ML-r²SCAN gives a (101)-oriented surface of GaMoWB2 (space group No. 59) a specific surface energy of 2.19 J/m2.
ML-r2SCAN+rVV10 predicts that a (310)-oriented surface of AgPtBa4 (space group No. 15) has a specific surface energy of 0.42 J/m2.
ML-r2SCAN+rVV10 gives a (11-1)-oriented surface of NiBa2Sb2 (space group No. 14) a specific surface energy of 0.61 J/m2.
ML-r²SCAN predicts that the (10-10) surface of MgCN2 (space group P63/mmc) has a specific surface energy of 0.67 J/m2.
ML-r²SCAN gives a (001)-oriented surface of Ti3Te (space group No. 11) a specific surface energy of 0.84 J/m2.
ML-r²SCAN gives a (10-11)-oriented surface of iron monoaluminide (space group No. 166) a specific surface energy of 1.91 J/m2.
ML-r2SCAN+rVV10 predicts that a (100)-oriented surface of AlAu4Cu5 (space group No. 2) has a specific surface energy of 1.53 J/m2.
ML-r2SCAN+rVV10 gives the (001) surface of ZnMoO4 (space group P-1) a specific surface energy of 0.47 J/m2.
ML-r²SCAN gives the (001) surface of Sc3Bi2Se (space group I4/mmm) a specific surface energy of 0.41 J/m2.
ML-r²SCAN gives a (011)-oriented surface of Pt3Eu2 (space group No. 64) a specific surface energy of 1.18 J/m2.
ML-r2SCAN+rVV10 gives the (110) surface of Mg3Al4Te9 (space group Cmc21) a specific surface energy of 0.44 J/m2.
ML-r²SCAN predicts that the (100) surface of Ti2Ta2PbSnC3 (space group C2) has a specific surface energy of 0.31 J/m2.
ML-r²SCAN gives a (110)-oriented surface of Ta7Y8PO32 (space group No. 1) a specific surface energy of 1.12 J/m2.
ML-r2SCAN+rVV10 gives a (011)-oriented surface of Cd2HgRb2Te4 (space group No. 46) a specific surface energy of 0.33 J/m2.
ML-r²SCAN gives a (001)-oriented surface of BiSbB6O12 (space group No. 3) a specific surface energy of 0.45 J/m2.
ML-r²SCAN gives a (01-15)-oriented surface of germanium selenide (space group No. 160) a specific surface energy of 0.26 J/m2.
ML-r²SCAN predicts that a (112)-oriented surface of PdLaTe3 (space group No. 14) has a specific surface energy of 0.43 J/m2.
ML-r²SCAN predicts that a (100)-oriented surface of Mg2Ti3N (space group No. 213) has a specific surface energy of 1.58 J/m2.
ML-r²SCAN gives the (311) surface of Sc6Al2O (space group Fm-3m) a specific surface energy of 1.45 J/m2.
ML-r²SCAN gives a (100)-oriented surface of Au2Zn5Fe (space group No. 123) a specific surface energy of 1.11 J/m2.
ML-r²SCAN predicts that a (230)-oriented surface of VAg2LiO4 (space group No. 31) has a specific surface energy of 0.44 J/m2.
ML-r2SCAN+rVV10 predicts that a (130)-oriented surface of BeScCsTe3 (space group No. 63) has a specific surface energy of 0.34 J/m2.
ML-r2SCAN+rVV10 predicts that a (10-12)-oriented surface of copper(I) sulfide (space group No. 163) has a specific surface energy of 0.43 J/m2.
ML-r²SCAN gives a (310)-oriented surface of WTi2Ge2 (space group No. 127) a specific surface energy of 1.89 J/m2.
ML-r²SCAN predicts that a (10-10)-oriented surface of AgBaGe (space group No. 194) has a specific surface energy of 0.74 J/m2.
ML-r²SCAN gives a (101)-oriented surface of Rh3Ni4 (space group No. 139) a specific surface energy of 2.38 J/m2.
ML-r²SCAN predicts that the (331) surface of CuRhPd2 (space group Fm-3m) has a specific surface energy of 1.84 J/m2.
ML-r²SCAN gives a (112)-oriented surface of BrSbO2 (space group No. 122) a specific surface energy of 0.20 J/m2.
ML-r²SCAN predicts that a (10-2)-oriented surface of Ga3Al6Ni (space group No. 11) has a specific surface energy of 0.82 J/m2.
ML-GGA-PBEsol gives a (001)-oriented surface of Hf3Sc4O (space group No. 129) a specific surface energy of 1.13 J/m2.
ML-r²SCAN predicts that a (01-12)-oriented surface of Ba2CaB2O6 (space group No. 166) has a specific surface energy of 0.75 J/m2.
ML-r²SCAN gives a (20-1)-oriented surface of SnRh2Sr2 (space group No. 15) a specific surface energy of 0.85 J/m2.